crystal  method  remark  threshold shift [V]
amorphous SiO₂/HfO₂ gate stack with 10.9×10¹⁴ cations/cm² in its TaO_x dipole layer  ML-r2SCAN  a learned potential made the glass; this method failed a lab check; the HfO2 is largely crystalline  -0.220
(Al,Y)O_x-inserted amorphous SiO₂/HfO₂ (inserted cations: 50% Al, 50% Y)  ML-r2SCAN  a learned potential made the glass; this method failed a lab check; the HfO2 is largely crystalline  -0.171
amorphous SiO₂/HfO₂ with a dipole layer of Sm oxide  ML-r2SCAN  a learned potential made the glass; this method failed a lab check; the HfO2 is largely crystalline  -0.492
(Zr,W)O_x-inserted amorphous SiO₂/HfO₂ (inserted cations: 75% Zr, 25% W)  ML-r2SCAN  a learned potential made the glass; this method failed a lab check; the HfO2 is largely crystalline  -0.124
(Na,Tb)O_x-inserted amorphous SiO₂/HfO₂ (inserted cations: 75% Na, 25% Tb)  ML-r2SCAN  a learned potential made the glass; this method failed a lab check; the HfO2 is largely crystalline  -1.353
(Ti,Tb)O_x-inserted amorphous SiO₂/HfO₂ (inserted cations: 75% Ti, 25% Tb)  ML-r2SCAN  a learned potential made the glass; this method failed a lab check; the HfO2 is largely crystalline  -0.130
(Pm,Ga)O_x-inserted amorphous SiO₂/HfO₂ (inserted cations: 75% Pm, 25% Ga)  ML-r2SCAN  a learned potential made the glass; this method failed a lab check; the HfO2 is largely crystalline  -0.436
(Al,V)O_x-inserted amorphous SiO₂/HfO₂ (inserted cations: 75% Al, 25% V)  ML-r2SCAN  a learned potential made the glass; this method failed a lab check; the HfO2 is largely crystalline  0.123
(Zr,Nd)O_x-inserted amorphous SiO₂/HfO₂ (inserted cations: 75% Zr, 25% Nd)  ML-r2SCAN  a learned potential made the glass; this method failed a lab check; the HfO2 is largely crystalline  -0.225
(Ca,Sn)O_x-inserted amorphous SiO₂/HfO₂ (inserted cations: 75% Ca, 25% Sn)  ML-r2SCAN  a learned potential made the glass; this method failed a lab check; the HfO2 is largely crystalline  -0.691
(Yb,Ti)O_x-inserted amorphous SiO₂/HfO₂ (inserted cations: 75% Yb, 25% Ti)  ML-r2SCAN  a learned potential made the glass; this method failed a lab check; the HfO2 is largely crystalline  -0.153
amorphous SiO2/HfO2 with an oxide layer of 75% Tc and 25% Lu  ML-r2SCAN  a learned potential made the glass; this method failed a lab check; the HfO2 is largely crystalline  -0.190